Machine-learning estimates, not calculations

## polar orthorhombic HfO2, nearest-neighbor pair of an O vacancy and substitutional Sn on the Hf sublattice
ML-predicted HSE06 results
neutral complex dissociation energy: 1.54 eV

## 4H-SiC in P63mc, Mg on Si's site next to Sn on Si's site
surrogate HSE06 results
binding energy evaluated at mid-gap: -0.09 eV